Surrogate-model predictions

Crystal	Functional	Remark	Result
Ir (001)/Sr-terminated SrSnO3 (010) stack	surrogate r2SCAN+rVV10	this method failed a lab check: a work of adhesion's change between two substrates	work of separation (WoS) 1.2 J m⁻²
ZrGe2 (021)/MnPt (110) interface	surrogate r2SCAN+rVV10	-	work of interfacial separation 2.8 J m⁻²
tetragonal GeO2 (100)/CsAu (110) interface	surrogate r2SCAN+rVV10	-	work of interfacial separation 0.6 J m⁻²
Nb3Al2C (110)/Li2Se (110) interface	surrogate r2SCAN+rVV10	this method failed a lab check: work of separation	work of interfacial separation 1.2 J m⁻²